Neural-network predictions (not simulated directly)

According to ML-r2SCAN+rVV10 with HSE06 band edges, orthorhombic ZrGe2(001) deposited on orthorhombic YF3(010) (remark: this method failed a lab check) has a Schottky barrier Φ_n of 3.32 eV.
At the ML-r2SCAN+rVV10 level, HgCaI4 in P212121, No. 19 shows an estimated band gap of 2.25 eV.
According to ML-r2SCAN+rVV10 with HSE06 band edges, Cd(0001) on MgF2(101) (rutile structure) has a Schottky barrier Φ_n of 2.63 eV.
At the ML-r2SCAN meta-GGA level, K2PuPa4O12 in I4/mmm, No. 139 shows an E_form of -3.61 eV per atom.
At the ML-HSE06 + SOC level, the CdSe0.875S0.125/InSb0.375P0.625 heterojunction (substrate: AlSb(001)) (remark: this method failed a lab check) shows an E_v(CdS0.125Se0.875) - E_v(InP0.625Sb0.375) of -0.98 eV.
At the ML-HSE06 on a learned potential's paths level, interstitial selenium diffusion in BeZnSe2 in P-4m2, No. 115 (path: the easiest) shows an E_mig of 0.26 eV.
According to ML-r2SCAN meta-GGA, the (110) surface of Hg3Nb2O8 in C2/c has an ionization energy of 7.19 eV.
At the ML-DD-RSH-CAM level, cerium incorporated on the indium sublattice in InAs in P63mc, No. 186 (remark: further charges may be stable) shows a donor level (1+/0) above E_v of 0.01 eV.